Machine-learning estimates, not calculations

At the estimated HSE06 level, a pair made of a Fe atom occupying a Si lattice site and a Mg atom occupying a Si lattice site in hafnon (HfSiO4) shows a complex binding energy (Fe(Si)^× + Mg(Si)′ → (Fe(Si)–Mg(Si))′, > 0 is attractive) of 0.83 eV. According to estimated HSE06, a pair made of an As atom occupying a Ge lattice site and Fe in an interstitial position in rutile GeO2 in P42/mnm, #136 (remark: shallow levels aren't counted) has a (2+/3+) thermodynamic transition level below the conduction band edge of 2.11 eV. According to surrogate HSE06, a pair made of a C antisite on the Si site and a Sn atom occupying a C lattice site in 3C-SiC in F-43m, #216 has a complex binding energy (C(Si)^× + Sn(C)^× → (C(Si)–Sn(C))^×, > 0 is attractive) of 1.88 eV. According to surrogate HSE06, diffusion of interstitial W in orthorhombic YF3 in Pnma, #62 (q=+4) has a migration barrier of 2.28 eV. At the ML-r²SCAN level, the Fe–vacancy pair moving on the Zr sublattice in monoclinic ZrO2 in P21/c, #14 (q=0) shows a migration barrier of 2.98 eV. At the ML-estimated HSE06 level, a pair made of a Li atom occupying a Ga lattice site and a Si atom occupying a Ga lattice site in GaP (remark: shallow levels aren't counted) shows a (−/0) thermodynamic transition level above the valence band edge of 0.28 eV. According to ML-HSE06, C on As's site next to C on In's site in CuAu-I ordered InGaAs2 in P-4m2 (an ordered alloy) has a complex binding energy (Fermi energy at the conduction band edge, > 0 is attractive) of 0.28 eV. According to surrogate HSE06, As on O's site next to Zn on In's site in bixbyite In2O3 in Ia-3 has a complex binding energy (As(O)^••••• + Zn(In)′ → (As(O)–Zn(In))^••••, > 0 is attractive) of 3.36 eV. According to ML-estimated HSE06, a vacancy of F next to interstitial Cr in CaF2 in Fm-3m has a complex binding energy (V(F)^• + Cr(i)^× → (V(F)–Cr(i))^•, > 0 is attractive) of 1 eV. At the ML-HSE06 level, a pair made of a F atom occupying an O lattice site and a native O interstitial in α-quartz SiO2 (remark: shallow levels aren't counted) shows a (−/0) thermodynamic transition level below the conduction band edge of 5.38 eV. At the ML-HSE06 level, a pair made of a N atom occupying an O lattice site and a Na atom occupying a Hf lattice site in HfO2 in Pca21, #29 (remark: shallow levels aren't counted) shows a (2−/−) thermodynamic transition level above the valence band edge of 2.55 eV. At the surrogate HSE06 level, a vacancy of N next to interstitial C in wurtzite GaN in P63mc (remark: shallow levels aren't counted) shows a (−/0) thermodynamic transition level above the valence band edge of 2.83 eV. At the surrogate r²SCAN level, Sn migration by the interstitial mechanism in YOF in R-3m (rhombohedral, charge +2) shows a migration barrier of 2 eV. According to ML-predicted HSE06, a pair made of a Mg atom occupying a Ce lattice site and a Ta atom occupying a Ce lattice site in fluorite CeO2 (remark: shallow levels aren't counted) has a (2−/−) thermodynamic transition level above the valence band edge of 3.44 eV. According to estimated HSE06, a pair made of a Ba atom occupying a Si lattice site and a W atom occupying a Si lattice site in sinoite (Si2N2O) has a complex binding energy (Fermi energy at the conduction band edge, > 0 is attractive) of -1.4 eV. According to estimated HSE06, a pair made of a F atom occupying a N lattice site and a P atom occupying a N lattice site in h-BN has a complex binding energy (F(N)′′ + P(N)^× → (F(N)–P(N))′′, > 0 is attractive) of 1.56 eV.